# Properties predicted by machine learning for possibly hypothetical materials (not calculations)

When non-crystalline lanthanum silicon niobium bismuth oxide (Si/(La+Si+Nb+Bi) = 0.23, Nb/(La+Si+Nb+Bi) = 0.21, Bi/(La+Si+Nb+Bi) = 0.19) is calculated with ML-r²SCAN with HSE06's shift (remark: a learned potential made the glass; this method failed a lab check), the estimated Tauc gap is 4.19 eV.